Neither calculated nor measured, every value below is a machine-learned model's estimate of what the named method would find. Some random noise has been added.

Applied to LaScO3(100) covered first with 6.6e14 sulfur atoms per square centimetre and then with Zn(0001) (remark: this method failed a lab check: a work of adhesion's change between two substrates), ML-r2SCAN+rVV10 gives the work of separation as 1.0 J/m^2.
The ML-r²SCAN value of the work of adhesion (energy per area to part the interface into relaxed surfaces, leaving the impurity where the energy is lower) for the Pd(111)/corundum-structured In2O3(11-20) boundary decorated with 13.1 boron atoms per square nanometre (remark: not checked against measurements) is 1.5 J/m^2.
Question: For Zr-terminated CaZrO3(010) coated with Ag(111), with an amount of fluorine equivalent to 0.92 ML at the boundary (remark: not checked against measurements), what is the work of separation after relaxation in ML-r²SCAN? Answer: about 1.0 J/m^2.
For a system consisting of In(101) on YF3(111) with boron impurities at 8.4e14 cm⁻² between them (remark: this method failed a lab check: a work of adhesion's change between two substrates), the ML-r2SCAN+rVV10 impurity-modified work of separation is about 0.5 J/m^2.
The predicted impurity-modified work of separation for CaWO4(001) covered first with chlorine at an areal density of 11.0 nm^-2 and then with Au(001) (remark: this method failed a lab check: a work of adhesion's change between two substrates), using ML-r2SCAN+rVV10, is 0.44 J/m^2.
When CuAu(101) bonded to Si-terminated La2SiO5(010) with 8.1e14 oxygen atoms per square centimetre in between (remark: not checked against measurements) is treated with ML-r²SCAN, the work of separation (relaxed, with the impurity staying on whichever surface gives the lower energy) is 0.6 J/m^2.
For the relaxed work of separation (cost per unit area of detaching the film, with the impurity on the more favourable face) of Ir(111)/tetragonal zirconia-structured HfO2(101) with hydrogen at 0.57 monolayer coverage between film and substrate (remark: this method failed a lab check: a work of adhesion's change between two substrates), ML-r2SCAN+rVV10 yields 0.9 J/m^2.
Within ML-r2SCAN+rVV10, the separation energy per unit area (after relaxation, impurity kept on the side that minimizes the energy) for the Na(110)/Si-terminated CoSi(111) stack with 1.10 ML of hydrogen between the layers (remark: this method has passed no lab check, and failed one on pairs that react) comes to about 1.08 J/m^2.
For a system consisting of the Os(0001)/B-terminated NbB2(0001) stack with a sheet density of 5.2e14 sulfur atoms per cm² between the layers (remark: this method has passed no lab check, and failed one on pairs that react), the ML-r2SCAN+rVV10 work of separation (relaxed separated slabs minus the joined interface, per unit area, with the impurity on its preferred side) is about 0.45 J/m^2.
Based on ML-r2SCAN+rVV10, the work of separation (relaxed separated slabs minus the joined interface, per unit area, with the impurity on its preferred side) for an overlayer of Pt(001) on corundum-structured In2O3(0001) with nitrogen at a dose of 2.5e14 cm^-2 at the buried interface (remark: this method failed a lab check: a work of adhesion's change between two substrates) is estimated at about 1.39 J/m^2.
ML-r2SCAN+rVV10 relaxed work of separation for rutile-structured GeO2(110) coated with Cr(110), with an amount of fluorine equivalent to 0.83 ML at the boundary (remark: this method failed a lab check: a work of adhesion's change between two substrates): about 0.47 J/m^2.
The interfacial work of separation (both surfaces relaxed, impurity retained by the one that binds it more strongly) for Ag(111) on YF3(001) with oxygen at an areal density of 13.8 nm^-2 trapped beneath the film (remark: this method failed a lab check: a work of adhesion's change between two substrates), according to ML-r2SCAN+rVV10, is about 0.8 J/m^2.
Modelling the Ca(111)/Ti-terminated Ti2AlC(0001) junction incorporating carbon impurities at 5.2e14 cm⁻² (remark: this method has passed no lab check, and failed one on pairs that react) with ML-r2SCAN+rVV10, one finds that the relaxed work of separation (cost per unit area of detaching the film, with the impurity on the more favourable face) is 3.01 J/m^2.
ML-r²SCAN | an overlayer of Ru(0001) on RuO2(110) with 11.9 hydrogen atoms per square nanometre at the buried interface (remark: not checked against measurements) | interfacial work of separation | 0.7 J/m^2
The ML-r²SCAN result for the work of adhesion (energy per area to part the interface into relaxed surfaces, leaving the impurity where the energy is lower) of W(110) in contact with TiC(110) across an interface containing nitrogen impurities at 6.9e14 cm⁻² (remark: not checked against measurements) is about 3.78 J/m^2.
For reference, the ML-r2SCAN+rVV10 relaxed film-substrate work of separation for an overlayer of Tl(0001) on W2C(111) with 1.21 ML of silicon at the buried interface (remark: this method has passed no lab check, and failed one on pairs that react) is 1.25 J/m^2.
Checked the ML-r²SCAN work of separation for the W(110)/Mo-terminated Mo2B(001) boundary decorated with 9.8 carbon atoms per square nanometre (remark: not checked against measurements) and got 5.2 J/m^2.
For Ga(010) bonded to VN(110) with 1.7 boron atoms per square nanometre in between (remark: this method has passed no lab check, and failed one on pairs that react), the ML-r2SCAN+rVV10 relaxed adhesion energy (work per area to split the interface, minimized over which surface keeps the impurity) is 2.3 J/m^2.
